About these data: all values are estimated by a machine-learned model of the named method and are neither calculated nor measured. Some random noise has been added.

For N on O's site next to interstitial O in rutile SnO2 (P42/mnm), the complex binding energy (neutral defects, > 0 is attractive) at the estimated HSE level of theory is about 1.7 eV.
The predicted Eb (neutral pair from neutral constituents, > 0 is attractive) for the Cr–B complex (Cr_Hf–B_Hf) in o-hafnium(IV) oxide (Pca2₁), using estimated HSE, is 1.1 eV.
For the association energy (neutral pair from neutral constituents, isolated defects minus complex) for a defect pair of interstitial scandium and interstitial vanadium in zinc-blende GaP, the estimated HSE value is 1.01 eV.
If you need the binding energy (positive if they attract) (between neutral defects) for a Cl_O-Ag_i pair in α-stannous oxide (P4/nmm), estimated HSE gives -0.13 eV.
With exchange and correlation described by estimated HSE, the binding energy (positive if they attract) (between neutral defects) for the Br-vacancy pair (Br_Te–V_Te) in Te1 Zn1 is 0.4 eV.
According to estimated HSE, the pairing energy for neutral pair from neutral constituents (positive = bound) for Ru on Si's site next to interstitial vanadium in ZrSiO4 (I41/amd) equals 5.6 eV.
Question: For H incorporated on the N sublattice paired with a Ni interstitial (H_N–Niᵢ) in h-BN (P6₃/mmc, no. 194), what is the pairing energy for neutral defects (isolated defects minus complex) in estimated HSE? Answer: 5.7 eV.
Estimated binding energy E_b for neutral defects (> 0 is attractive) for an As dopant on a Ga site paired with Al at an interstitial site in beta-Ga2O3 (C2/m) (estimated HSE): 1.1 eV.
The estimated HSE data give the E$_{bind}$ (neutral defects, isolated defects minus complex) for a C$_{\mathrm{i}}$-Te$_{\mathrm{C}}$ pair in 4H-SiC as 1.2 eV.
The table lists the estimated HSE binding energy E_b for neutral pair from neutral constituents (positive if bound) for B on Ga's site next to interstitial S in zinc-blende GaSb (F-43m) as 0.9 eV.
With the estimated HSE functional, the binding energy (positive if they attract) (between neutral defects) for interstitial Nb next to interstitial Ru in rhombohedral LaAlO3 (R-3c) works out to 1.5 eV.
Applied to a complex of S incorporated on the As sublattice and Li incorporated on the B sublattice in cubic BAs, estimated HSE gives the association energy (energy cost of separating the pair) for neutral defects as 3.3 eV.
System: Cl on Te's site next to interstitial S in ZnTe (F-43m); functional: estimated HSE; Eb (neutral pair from neutral constituents, energy cost of separating the pair): 2.2 eV.
